A fitted model's guesses for known or invented materials (not first-principles results)

Compound, Symmetry, System, Functional, Remark, Result
Ag3SnF7, Cm, "(130) surface, from the bulk band edges", ML-r²SCAN, -, E_vac − E_VBM 6.98 eV
amorphous S54La39Sr7 oxynitride with 33% N, -, -, ML-r²SCAN, a learned potential made the glass, formation energy E_f -2.33 eV atom⁻¹
InGa2AlO6, C2/c, H interstitial defect, "an ML model of the study of a defect (r²SCAN, against HSE06's band edges)", further charges may be stable, ΔEf of the defect at midgap under optimal growth conditions for its formation 0.07 eV
(001) HfPdCu surface, C2/m, -, ML-RPBE, -, DFT (RPBE) adsorption energy for Cl* -1.42 eV